# Approximate values from a learned model for materials that may not exist

- ZrGe2/AlP(110): ML-r2SCAN meta-GGA interfacial energy γ 0.7 J/m²
- Ir2InSi2 [I4/mmm, tetragonal]: ML-r2SCAN meta-GGA formation energy from the elements -0.5 eV/atom
- Sr0.5Pb0.5SnO3/KTa0.75Sb0.25O3 interface, (001) orientation, at the in-plane lattice constant of LaScO3: an ML model of a dielectric-dependent hybrid + spin-orbit coupling (remark: this method failed a lab check) valence band offset ΔEv (positive if lower in KTa0.75Sb0.25O3) 0.7 eV
- a-Si–As–Se (7 at.% Si, 27 at.% As and 66 at.% Se): an ML model of a learned potential mass per unit volume 4.0 g/cm3